Estimated by a model fitted to DFT

* cubic Mo3Ge (100) on a tetragonal ZrO2 (100) substrate: ML-r²SCAN+rVV10 (remark: this method failed a lab check: work of separation) work of separation 1.8 J m⁻²
* CuAu (101) coating on Ta2Si (101) (CuAl2 type): ML-r²SCAN+rVV10 (remark: this method has passed no lab check, and failed one on pairs that react) work of separation 3.3 J m⁻²
* rhombohedral Zr3O (11-23) on a hexagonal PtSn (10-11) substrate: ML-r²SCAN+rVV10 work of separation 3.6 J m⁻²
* P63/mmc Hf(10-11) on P42/ncm AuBr(001): ML-r²SCAN+rVV10 (remark: this method failed a lab check: work of separation) work of separation 3.3 J m⁻²
* tetragonal Zr3Te (110) on an α-Ta (100) substrate: ML-r²SCAN+rVV10 work of separation 4 J m⁻²
* tetragonal Ti4O5 (101) on a tetragonal Hf3Si2 (110) substrate: ML-r²SCAN+rVV10 work of separation 3.7 J m⁻²
* tetragonal Sn (101) on an orthorhombic BaZnOS (110) substrate: ML-r²SCAN+rVV10 (remark: this method failed a lab check: work of separation) work of separation 1 J m⁻²
* tetragonal Cu2HgGeS4 (001) on a Ruddlesden-Popper Ca3Ti2O7 (100) substrate: ML-r²SCAN+rVV10 work of separation 0.9 J m⁻²
* Immm Rb2PtS2(013) on R-3m AgInO2(01-12): ML-r²SCAN+rVV10 work of separation 0.9 J m⁻²
* Pm-3m VTc(110) on Pnma ThS2(100): ML-r²SCAN+rVV10 (remark: this method failed a lab check: work of separation) work of separation 2.2 J m⁻²
* Re (0001) coating on YTaO4 (010) (M′-fergusonite type): ML-r²SCAN+rVV10 (remark: this method failed a lab check: a work of adhesion's change between two substrates) work of separation 0.8 J m⁻²
* Fd-3m NdPt2(110) on P42/n Zr3Si(110): ML-r²SCAN+rVV10 work of separation 4 J m⁻²
* rhombohedral RbLaS2 (10-11) on a trigonal Se (10-10) substrate: ML-r²SCAN+rVV10 work of separation 0.3 J m⁻²
* hexagonal LiPd (0001) on a cubic LaB6 (111) substrate: ML-r²SCAN+rVV10 work of separation 2.2 J m⁻²
* cubic YSe (100) on a tetragonal Co2B (101) substrate: ML-r²SCAN+rVV10 work of separation 2.7 J m⁻²
* tetragonal TiAl (101) on a rhombohedral GeTe (11-20) substrate: ML-r²SCAN+rVV10 (remark: this method failed a lab check: work of separation) work of separation 1.7 J m⁻²
* monoclinic NbSe3 (001) on a β-PbF2 (111) substrate: ML-r²SCAN+rVV10 (remark: this method failed a lab check: work of separation) work of separation 0.3 J m⁻²
* R-3m B6P(0001) on Pn-3m Cu2O(111): ML-r²SCAN+rVV10 work of separation 2.9 J m⁻²
* Al (111) coating on LaScO3 (100) (orthorhombic perovskite type): ML-r²SCAN+rVV10 (remark: this method failed a lab check: a work of adhesion's change between two substrates) work of separation 1.3 J m⁻²
* Sr (001) coating on MgO (001) (rock salt type): ML-r²SCAN+rVV10 (remark: this method failed a lab check: a work of adhesion's change between two substrates) work of separation 0.2 J m⁻²
* TiSi2 (010) [Fddd] on an orthorhombic ScAlN2 (100) [wurtzite (11-20)] substrate: ML-r²SCAN+rVV10 (remark: this method failed a lab check: work of separation) work of separation 1.9 J m⁻²
* cubic BaNbO3 (111) on a cubic ZnGa2O4 (111) substrate: ML-r²SCAN+rVV10 (remark: this method failed a lab check: work of separation) work of separation 3.2 J m⁻²
* FeB-type ZrGe (110) on a fcc Pt (110) substrate: ML-r²SCAN+rVV10 work of separation 4.8 J m⁻²
* Pnma Pt2Ge3(201) on Fm-3m ZrC(100): ML-r²SCAN+rVV10 work of separation 2.2 J m⁻²